The following values are all machine-learning estimates of the named functional's results, rather than calculations or measurements. Some random noise has been added.

In this work, the interstitial trapping energy for interstitial Pt held at a vacant site bordered by four Al in substitutional positions in Si (Fd-3m) (remark: all defects neutral) at the ML-predicted HSE06 level is 3.5 eV.
Applied to Ba(110) on rock salt-type TiC(110) with 1.9e14 N atoms per square centimetre between them (remark: not checked against measurements), ML-predicted r2SCAN gives the relaxed work of separation (impurity left on the energetically preferred surface) as 1.95 J/m².
What does ML-predicted HSE06 give for the pairing energy (isolated neutral defects minus neutral pair, positive if bound) of a complex of the Pd interstitial and Mn at an interstitial site at nearest-neighbour separation in anatase TiO2? 0.8 eV.
The table lists the ML-predicted r2SCAN+rVV10 relaxed separation energy per unit area for Pb(111) bonded to Ta-ended Ta2AlC(0001) (211 MAX structure) with H at a dose of 6.8e14 cm^-2 in between (remark: this method has passed no lab check, and failed one on pairs that react) as about 1.7 J/m2.
The ML-predicted HSE06 functional places the neutral binding energy (referenced to the two isolated neutral defects, positive if pairing is favoured) for Cd on the Si sublattice next to one F atom in place of a host C atom in 4H-SiC at 4.9 eV.
In the case of the nearest-neighbour configuration of Bi on the Si sublattice and W at a site normally held by Si in silicon, the pairing energy (isolated neutral defects minus neutral pair, positive if bound) from ML-predicted HSE06 is 1.8 eV.
For the neutral-pair binding energy for a pair of adjacent defects in Si comprising substitutional Ca on the Si site and Pt occupying one Si site, the ML-predicted HSE06 value is 1.84 eV.
The entry for TiN(001) in contact with TaN(11-20) (ε-TaN structure) across an interface containing 5.1 atoms of H per square nanometre (remark: not checked against measurements) records the ML-predicted r2SCAN relaxed separation work as 0.4 J/m2.
ML-predicted HSE06 | GeO2 (P3121) with one Cl atom in an interstitial position sitting right next to an extra Fe atom between lattice sites (remark: all defects neutral) | defect-defect binding energy | 4.4 eV
When one Sb atom in place of a host Ge atom at the RhSi (FeSi type)/Ge(110) interface (remark: an idealized interface) is treated with ML-predicted r2SCAN, the dopant segregation energy (positive if the dopant prefers the semiconductor interior to every interface site) is -1.23 eV.
The ML-predicted r2SCAN functional places the segregation energy (final minus initial energy as the dopant leaves the semiconductor interior for the best interface site) for Be on the Si sublattice at the boundary between SiGe(001) and a film of Ti (hcp) (remark: an idealized interface) at about -1.05 eV.
The entry for the first-neighbour pair formed by one N atom in place of a host S atom and one Ta atom in place of a host W atom in monolayer WS2 records the ML-predicted HSE06 neutral complex binding energy as 0.8 eV.
In this work, the work of separation for the Pd(111)/MoB(112) (α-MoB structure) interface after the addition of 7.8 C atoms per square nanometre (remark: not checked against measurements) at the ML-predicted r2SCAN level is about 2.57 J/m².
Checked the ML-predicted HSE06 vacancy-dopant cluster binding energy (amount by which the neutral cluster lies below all its isolated neutral parts) for a monovacancy with one As and two C substituted in its first shell in germanium and got 2.02 eV.
